Estimates, from a fitted model

Columns: ML-estimated cell parameter a [Å]; ML-estimated highest optical phonon frequency [cm⁻¹]; ML-estimated volume modulus [GPa]
Er10Al3Pd (space group P6_3/mmc, No. 194): 9.0 230 59
Mg2.98Mn0.02As0.49Bi1.5Te0.01 (space group P-3m1, No. 164): 4.77 260 43
HgGeO3 (space group R-3c): 5.27 710 170
Pr2CuAs2 (space group P6_3/mmc, No. 194): 4.20 210 79
Hf0.99Ti0.01Ni (space group Pm-3m, No. 221): 3.40 190 140
CdSnTe3 (space group R-3): 7.7 190 32
CuCr1.64Sn0.36S4 (space group Fd-3m, No. 227): 10.1 390 90
Li0.24Ag0.76AlSe2 (space group I-42d, No. 122): 6.03 400 52
Zn0.96Ni0.04S (space group P6_3mc, No. 186): 3.80 340 77
CaPd3Se4 (space group Pm-3n, No. 223): 7.2 250 100
Mg3Al (space group Pm-3m, No. 221): 4.68 290 43
Ba3La2Zn5O11 (space group F-43m, No. 216): 8.6 630 110
YbCd2As2 (space group P-3m1, No. 164): 4.30 180 59
CuTe3 (space group P-3c1): 7.0 180 37
K0.05Li0.95Ca2LaZr4O12 (space group Pm-3m, No. 221): 5.36 800 150
Hg0.98Mn0.02Te (space group F-43m, No. 216): 6.6 140 43
Lu16Au3Al10 (space group P-62m): 9.3 290 78
BCoPO (space group P4/nmm, No. 129): 3.65 970 120
DyAs2Pd (space group P4/nmm, No. 129): 3.96 220 100
Cd6Cl6P4Pb (space group P2_13, No. 198): 9.8 350 42
TmPdAg2 (space group Fm-3m, No. 225): 6.28 170 110
O3Cu0.29Ge0.71N0.86 (space group Pm-3m): 8.0 1400 28
Cl9Gd2Rb3 (space group R-3c): 8.8 260 20
Ba3Sm2H2O5 (space group I4/mmm, No. 139): 4.37 1000 75